Learned estimates of DFT results for materials that may not exist:

Within ML-r2SCAN, monoclinic AlPd$_{3}$P (P2$_{1}$/c) is found to have a plasma frequency of 3.17 eV.

A pair of Cu_Sn and Sn_Cu antisite defects in hexagonal HgCuSn (P6$_{3}$/mmc) (charge: 0) was studied in ML-r2SCAN, where its energy to exchange two nearby atoms equals 0.89 eV.

the amorphous Sm$_{0.7}$Y$_{0.3}$O$_{2.2}$–GaN interface was studied in ML-r2SCAN with hybrid band edges (remark: a learned potential made the glass; this method failed a lab check; 4f levels left out), where its electron barrier equals 1.57 eV.

amorphous Hf52Ni37Si11 oxide was studied in ML-r2SCAN+rVV10 (remark: a learned potential made the glass), where its Young's modulus equals 128 GPa.